# A fitted model's guesses for real and hypothetical materials (not calculations)

1. Ba-Pd-Zn compound Ba2Pd3Zn (space group P6_3/mmc): ML-r2SCAN ρλ product along the best axis 19.5 ×10⁻¹⁶ Ω m²
2. Y3Zn2Ru9 (space group Immm): ML-r2SCAN elastic tensor component C44 52.7 GPa